Compound	Symmetry	Method	Result
Mg₄Zn₂Ga₅	P2/m	ML-r²SCAN	reflectivity at 450 nm 81 %
GdIrAl₂	Cmcm	ML-r²SCAN	incompressibility K 101 GPa